Every entry in this file is a machine-learned estimate of what the listed functional would return, not a calculated or measured result. Some random noise has been added.

As for the S-on-Si substitution at the plane of contact between a-Dy2O3 and SiGe (100) (remark: an idealized interface; a learned potential made the glass), the segregation energy (minimum dopant energy over interface sites minus its energy within the semiconductor) with surrogate r2SCAN meta-GGA comes out at about -1.37 eV.
We consider a pair made of a manganese substitutional on germanium and an yttrium substitutional on germanium (MnGe–YGe) in tetragonal germanium dioxide, for which the surrogate HSE06 hybrid DFT complex binding energy (positive means attraction) for neutral defects is 1.1 eV.
Here the binding energy (positive means attraction) for neutral pair from neutral constituents for Ni on the Si site adjacent to Au on the Si site in zinc-blende Si0.5Ge0.5 (F-43m, alloy with ordered site occupancy) is given by surrogate HSE06 hybrid DFT as 0.9 eV.
The value we adopt for the surrogate r2SCAN meta-GGA bulk-to-interface transfer energy (dopant energy at the best interface site minus that in the semiconductor) of the Cr interstitial at the Ge (110) face beneath a layer of NbGe2 (remark: an idealized interface) is -2.56 eV.
For a system consisting of a substitutional ruthenium dopant paired with interstitial fluorine in Si, the surrogate HSE06 hybrid DFT binding energy (positive if they attract) (between neutral defects) is 0.55 eV.
Turning to a vacant site bordered by three Al in substitutional positions in Si-I after capturing B at an interstitial site (remark: all defects neutral), the surrogate HSE06 hybrid DFT incremental interstitial binding energy amounts to 4.93 eV.
We consider Sc_{i}–F_{Sb} in gallium antimonide, for which the surrogate HSE06 hybrid DFT binding energy (positive if they attract) (between neutral defects) is about 1.69 eV.
We report the surrogate r2SCAN meta-GGA interface segregation energy (referenced to the dopant inside the semiconductor, negative if the best interface site attracts it) for interstitial F at the boundary between Si (111) and a film of Hf3Si2 (remark: an idealized interface) as -0.98 eV.
The relaxed work of separation (impurity left on the energetically preferred surface) for Mo (110) on Mo-ended SrMoO3 (001) with 4.8e14 C atoms per square centimetre trapped beneath the film (remark: not checked against measurements), according to surrogate r2SCAN meta-GGA, is 1.80 J m-2.
The association energy for neutral defects (energy released on pairing) that surrogate HSE06 hybrid DFT assigns to a complex of the Mn interstitial and the Nb interstitial (Mn_i–Nb_i) in elemental silicon-I is about 1.20 eV.
Surrogate r2SCAN meta-GGA best-site segregation energy (interface minus semiconductor interior) for interstitial Pd in the interfacial region of Re/Si (110) (remark: an idealized interface): -1.3 eV.
Evaluating the complex binding energy (neutral pair from neutral constituents, positive if bound) for a pair made of a tellurium dopant on an oxygen site and molybdenum in an interstitial position in anatase TiO2 (I4_1/amd, #141) with surrogate HSE06 hybrid DFT gives 0.5 eV.
This section concerns Co on Zn's site next to Hf on Zn's site in ZnTe (F-43m), whose binding energy (positive if they attract) (between neutral defects) in surrogate HSE06 hybrid DFT is 0.93 eV.
